Calculated results with some random noise added

{"formula": "bixbyite In₂O₃", "case": "C replacing O paired with Ga replacing In", "xc": "approximate HSE", "Eb for C_O⁺² + Ga_In⁰ ⇌ (C_O–Ga_In)⁺² (energy released on pairing) [eV]": 1.03}
{"formula": "wurtzite ZnO", "sg": "P63mc", "case": "Cu on Zn's site next to interstitial Li", "xc": "approximate HSE", "Eb for Cu_Zn⁰ + Liᵢ⁺¹ + e⁻ ⇌ (Cu_Zn–Liᵢ)⁰ (energy released on pairing) [eV]": 0.88}
{"formula": "A-type La₂O₃", "case": "Al replacing La paired with a native O interstitial", "xc": "approximate HSE", "Eb for Al_La⁺¹ + Oᵢ⁰ ⇌ (Al_La–Oᵢ)⁺¹ (energy released on pairing) [eV]": 0.2}
{"formula": "monoclinic HfO₂", "sg": "#14", "case": "Si replacing Hf", "xc": "approximate HSE", "remark": "some electrons of Si_Hf(-2) may be the host's own", "(-1/-2) defect level above the top of the valence band [eV]": 5.32}